According to an ML model of a learned potential, amorphous magnesium aluminum scandium oxide (Al/(Mg+Al+Sc) = 0.37, Sc/(Mg+Al+Sc) = 0.07) has a mass per unit volume of 3.00 g/cc.
At the ML model of a learned potential level, amorphous aluminum lanthanum oxide (Al0.62La0.38O1.5) shows a mass per unit volume of 4.43 g/cc.